Estimated by a model fitted to DFT

Calculations on Sc on Zr's site next to interstitial Li in HfZrO4 (Pc) (an ordered alloy) with estimated hybrid DFT (HSE06) yield a binding energy (positive if they attract) (Fermi level at the conduction band's bottom) of 0.06 eV.
Calculations on interstitial vanadium neighboring a Zn substitutional in Ge with ML-estimated hybrid DFT (HSE06) (remark: shallow levels aren't counted) yield a transition level above valence band (+1/0) of 0.08 eV.
With ML-estimated hybrid DFT (HSE06), we obtain for a nearest-neighbor Si_{In}–O_{In} pair in bixbyite In₂O₃ (No. 206) (remark: shallow levels aren't counted) a transition level above valence band (+3/+2) of 0.69 eV.
With estimated DFT (r2SCAN), we obtain for interstitial Pd diffusion in zincblende AsB (No. 216) (charge state +2) a migration barrier of 1.65 eV.
With estimated hybrid DFT (HSE06), we obtain for a nearest-neighbor Beᵢ–Hf_{Si} pair in alpha-quartz O₂Si (remark: shallow levels aren't counted) a transition level below conduction band (+2/0) of 3 eV.
With estimated DFT (r2SCAN), we obtain for interstitial B diffusion in tetragonal O₂Zr (No. 137) (charge state +1) a migration barrier of 1.13 eV.
With ML-estimated hybrid DFT (HSE06), we obtain for a nearest-neighbor Si_{Ge}–Cd_{Ge} pair in α-quartz GeO₂ (No. 152) (remark: shallow levels aren't counted) a transition level above valence band (0/-1) of 1.98 eV.
With estimated hybrid DFT (HSE06), we obtain for a nearest-neighbor Cl_{C}–Al_{C} pair in diamond (C) a binding energy (positive if they attract) (Al_C(-1) + Cl_C(+3) → Al_C–Cl_C(+2)) of 4.16 eV.
Calculations on a nearest-neighbor Feᵢ–Ca_{Cd} pair in cadmium telluride CdTe with estimated hybrid DFT (HSE06) (remark: shallow levels aren't counted) yield a transition level above valence band (+1/0) of 1 eV.
Calculations on interstitial Co diffusion in gallium nitride GaN (charge state +3) with surrogate DFT (r2SCAN) yield a migration barrier of 1.95 eV.
With ML-estimated hybrid DFT (HSE06), we obtain for Be on Sn's site next to Nb on Sn's site in rutile SnO2 (P42/mnm) a binding energy (positive if they attract) (Be_Sn(+1) + Nb_Sn(+1) → Be_Sn–Nb_Sn(+2)) of 0.12 eV.
Calculations on interstitial B diffusion in orthorhombic F₃Y (No. 62) (charge state -1) with ML-DFT (r2SCAN) yield a migration barrier of 1.12 eV.
Calculations on a nearest-neighbor Y_{Si}–In_{Si} pair in β-N₄Si₃ with estimated hybrid DFT (HSE06) (remark: shallow levels aren't counted) yield a transition level above valence band (0/-1) of 0.75 eV.
Calculations on Ca on Al's site next to Ga on Al's site in θ-Al2O3 (C2/m) with estimated hybrid DFT (HSE06) yield a binding energy (positive if they attract) (between neutral defects) of 0.03 eV.
Calculations on a nearest-neighbor N_{O}–Mn_{In} pair in indium gallium zinc oxide InGaZnO₄ (No. 10) (alloy with ordered site occupancy) with ML-hybrid DFT (HSE06) yield a binding energy (positive if they attract) (Mn_In(0) + N_O(+4) → Mn_In–N_O(+4)) of 0.44 eV.
Calculations on a nearest-neighbor Y_{Zn}–Sb_{Zn} pair in zinc oxide ZnO with surrogate hybrid DFT (HSE06) yield a binding energy (positive if they attract) (Sb_Zn(+2) + Y_Zn(+1) → Sb_Zn–Y_Zn(+3)) of -0.87 eV.
Calculations on a nearest-neighbor Sc_{C}–Au_{Si} pair in 3C-CSi with estimated hybrid DFT (HSE06) (remark: shallow levels aren't counted) yield a transition level above valence band (+2/+1) of 0.18 eV.
Calculations on a nearest-neighbor Liᵢ–B_{Y} pair in cubic O₃Y₂ (No. 206) with ML-hybrid DFT (HSE06) (remark: shallow levels aren't counted) yield a transition level above valence band (+1/0) of 4.69 eV.
With estimated hybrid DFT (HSE06), we obtain for a nearest-neighbor I_{O}–Cl_{O} pair in rutile O₂Ti (remark: shallow levels aren't counted) a transition level above valence band (+6/+4) of 0.34 eV.
With ML-estimated hybrid DFT (HSE06), we obtain for a nearest-neighbor Ti_{W}–O_{S} pair in 2H-S₂W (No. 194) a binding energy (positive if they attract) (between neutral defects) of 0.41 eV.
Calculations on a nearest-neighbor Fe_{W}–Al_{W} pair in 2H-Se₂W with ML-predicted hybrid DFT (HSE06) (remark: shallow levels aren't counted) yield a transition level above valence band (-1/-2) of 0.61 eV.
With estimated hybrid DFT (HSE06), we obtain for a nearest-neighbor Crᵢ–Na_{In} pair in indium phosphide InP (remark: shallow levels aren't counted) a transition level above valence band (0/-1) of 1.19 eV.
With estimated hybrid DFT (HSE06), we obtain for N on Si's site next to interstitial vanadium (V, which isn't a vacancy) in diamond cubic Si (Fd-3m) a binding energy (positive if they attract) (N_Si(-1) + vanadium_i(+1) → N_Si–vanadium_i(0)) of 2.27 eV.
Calculations on a nearest-neighbor B_{Ga}–Ag_{Ga} pair in gallium phosphide GaP with ML-hybrid DFT (HSE06) yield a binding energy (positive if they attract) (Fermi level at mid-gap) of 0.16 eV.
With surrogate DFT (r2SCAN), we obtain for vacancy-mediated P diffusion on the O sublattice in zircon-type HfO₄Si (No. 141) (charge state +1) a migration barrier of 2.74 eV.
With ML-estimated hybrid DFT (HSE06), we obtain for a nearest-neighbor Ti_{Hf}–Br_{O} pair in monoclinic HfO₂ (No. 14) (remark: shallow levels aren't counted) a transition level above valence band (+1/0) of 3.44 eV.
Calculations on Bi migration by the interstitial mechanism in Ga2O3 (C2/m) (β-phase, charge +3) with ML-estimated DFT (r2SCAN) yield a migration barrier of 1.26 eV.
With ML-hybrid DFT (HSE06), we obtain for a nearest-neighbor C_{O}–C_{La} pair in rhombohedral perovskite AlLaO₃ a binding energy (positive if they attract) (C_La(+1) + C_O(0) → C_La–C_O(+1)) of 3.2 eV.
With ML-estimated hybrid DFT (HSE06), we obtain for a nearest-neighbor Zn_{Be}–Ge_{Be} pair in wurtzite BeO a binding energy (positive if they attract) (Ge_Be(0) + Zn_Be(0) → Ge_Be–Zn_Be(0)) of 0.27 eV.
Calculations on Cu on Zn's site next to a vacancy of Zn in zinc-blende ZnS (F-43m) with surrogate hybrid DFT (HSE06) yield a binding energy (positive if they attract) (between neutral defects) of 0.52 eV.
With ML-hybrid DFT (HSE06), we obtain for a nearest-neighbor Crᵢ–B_{Mg} pair in magnesium oxide MgO a binding energy (positive if they attract) (between neutral defects) of 2.47 eV.
With estimated hybrid DFT (HSE06), we obtain for a nearest-neighbor Be_{Si}–As_{N} pair in sinoite (N₂OSi₂) a binding energy (positive if they attract) (Fermi level at the conduction band's bottom) of -0.09 eV.